Neural-network predictions for known or invented materials.

Compound	Space group	System	Theory	Remark	Result
Ga4SiSe7	Pc	-	ML-r²SCAN and r²SCAN+rVV10	-	static dielectric constant κ 10.1
Zr	P6/mmm, #191	dilute-limit Cu incorporation	ML-DFT (r2SCAN)	-	solution energy relative to the elemental solute 0.56 eV
C10H7Br3Se2O	P-1, #2	-	ML-r²SCAN+rVV10	-	electron effective mass m* 3.1 m0
Tl3Cu2V2O8	P-1, #2	(10-1) slab	ML-DFT (r2SCAN)	-	ionization potential 4.97 eV
La(111)/MoSi2(001) interface	-	-	ML-r²SCAN+rVV10	this method failed a lab check	work of separation W_sep 3.24 J/m^2
NaV3Br8	R-3m, #166	-	ML-r²SCAN+U	-	ωp 0.45 eV
HoNbO4	P3121, #152	-	ML-DFT (r2SCAN)	4f levels left out	predicted VBM–CBM gap 4.54 eV
Pm-3m BaZrO3(100) on Fd-3m MgAl2O4(100)	-	-	ML-r²SCAN+rVV10 with HSE06 band edges	-	valence band offset ΔEv (positive if lower in MgAl2O4) 1.51 eV
Fm-3m ScSb(100) on P-43m Cu3TaSe4(110)	-	-	ML-r²SCAN+rVV10 with HSE06 band edges	this method failed a lab check	Schottky barrier to the conduction band 1.10 eV
La3Sc6Ga3Fe3Ir5	Cmm2, #35	pair of Sc_Ir and Ir_Sc antisite defects, charge: 0	ML-DFT (r2SCAN)	-	site-exchange energy for two neighboring atoms 1.67 eV
film of Sc3Si5 on CdTe(110)	-	-	ML-DFT (r2SCAN)	-	interfacial energy per unit area (γ_int) 0.20 J/m^2
amorphous silicon yttrium oxynitride (Y/(Si+Y) = 0.49, N/(N+O) = 0.12)	-	-	ML-r²SCAN with HSE06's shift	a learned potential made the glass; this method failed a lab check	predicted Tauc gap 5.25 eV